Estimated by a model fitted to DFT

cubic pyrochlore calcium pyrotantalate (100) grown on orthorhombic Sr3GeO (010) was studied in ML-r2SCAN+rVV10, where its ideal work of separation equals 2.51 J m-2. cubic iridium (110) grown on hexagonal BaAgP (0001) was studied in ML-r2SCAN+rVV10 (remark: this method failed a lab check: work of separation), where its ideal work of separation equals 1.39 J m-2. Fm-3m Ag(110) on Pnma BaBr2(101) was studied in ML-r2SCAN+rVV10 (remark: this method failed a lab check: work of separation), where its ideal work of separation equals 0.46 J m-2. titanium disilicide (010) [Fddd] grown on cubic copper(I) iodide (110) was studied in ML-r2SCAN+rVV10 (remark: this method failed a lab check: work of separation), where its ideal work of separation equals 1.12 J m-2. Within ML-r2SCAN+rVV10, P63/mmc NiAs(10-10) on Fm-3m MnS(100) (remark: this method failed a lab check: work of separation) is found to have an ideal work of separation of 0.69 J m-2. Within ML-r2SCAN+rVV10, CsCl-type TiRe (111) grown on rhombohedral KErS2 (10-14) (remark: this method failed a lab check: work of separation) is found to have an ideal work of separation of 1.49 J m-2. orthorhombic palladium monogermanide (011) grown on tetragonal silver tetrafluoroaurate (100) was studied in ML-r2SCAN+rVV10 (remark: this method failed a lab check: work of separation), where its ideal work of separation equals 1.73 J m-2. cubic iron (111) grown on orthorhombic distrontium silicide (100) was studied in ML-r2SCAN+rVV10 (remark: this method failed a lab check: work of separation), where its ideal work of separation equals 1.86 J m-2.